Surrogate-model predictions

Within ML-estimated HSE06, the Na_i-Ni_i pair in silicon is found to have a binding energy with pair and constituents neutral of 0.06 eV.
Within ML-predicted HSE06, the first-neighbour pair formed by a single Si atom replacing Al and Fe occupying one Al site in wurtzite AlN is found to have an energy lowering upon pairing, Fe_Al(0) + Si_Al(+1) → Fe_Al–Si_Al(+1) of 0.04 eV.
Ga on Si's site next to Sn on Si's site in β-Si3N4 in P63/m was studied in estimated HSE06, where its binding energy with pair and constituents neutral equals 0.01 eV.
The Zr_B-H_i complex in cubic BAs in F-43m was studied in ML-estimated HSE06, where its binding energy (Fermi level at the valence band's top) equals 0.08 eV.
A complex of Sn substituting for Ga and a Li atom at an interstitial site in wurtzite GaN in P63mc was studied in surrogate HSE06, where its binding energy (positive if they attract) (Sn_Ga(+1) + Li_i(+1) + 2 e⁻ → Sn_Ga–Li_i(0)) equals -0.13 eV.
The 1NN complex of substitutional Al on the Ti site with B occupying one Ti site in tetragonal SrTiO3 in I4/mcm was studied in ML-estimated HSE06, where its charge-neutral pair binding energy equals 0.72 eV.
A beryllium atom occupying a silicon site next to fluorine on the oxygen site in α-quartz SiO2 in P3221 was studied in ML-estimated HSE06, where its binding energy evaluated at the valence band's top equals 1.3 eV.
Within ML-estimated HSE06, the Te_O-Li_i pair in Hf0.5Zr0.5O2 in hafnia's polar orthorhombic form, with Hf and Zr in alternate (001) planes is found to have an association energy for Te_O(0) + Li_i(+1) → Te_O–Li_i(+1) of 0.27 eV.
Within surrogate HSE06, Zn on W's site next to interstitial Cu in bulk 2H-WSe2 is found to have a Fermi-level-dependent binding energy at mid-gap of 1.11 eV.
In on Al's site next to Re on Al's site in α-Al2O3 was studied in ML-predicted HSE06, where its binding energy for In_Al(0) + Re_Al(-1) → In_Al–Re_Al(-1) equals 0.3 eV.
The As-on-Ge substitution paired with the Ti_Ge substitutional defect at nearest-neighbour distance in rutile GeO2 was studied in estimated HSE06, where its complex binding energy with E_F at the conduction band's bottom equals 0.19 eV.
Within ML-HSE06, a F_i interstitial next to an extra, interstitial iron atom in cubic diamond (C) is found to have a binding energy in the neutral charge state of 5.56 eV.
The 1NN complex of Al on the Hf sublattice with B at a site normally held by Hf in monoclinic HfO2 was studied in ML-HSE06, where its binding energy for all-neutral constituents equals 1.5 eV.
Within ML-predicted HSE06, the nearest-neighbour pair of interstitial Cu and the Fe-on-Ga substitution in β-Ga2O3 is found to have a binding energy (positive if they attract) (between neutral defects) of 1.22 eV.
Within ML-estimated HSE06, a complex of the N-on-O substitution and a single Mg atom replacing Hf at nearest-neighbour separation in hafnon, HfSiO4 is found to have an energy released by the reaction Mg_Hf(-2) + N_O(+2) → Mg_Hf–N_O(0) of 2.45 eV.
A hydrogen atom at an interstitial site paired with an O_i interstitial in zinc-blende ZnSe was studied in ML-predicted HSE06, where its pair binding energy at total charge -1 equals 0.28 eV.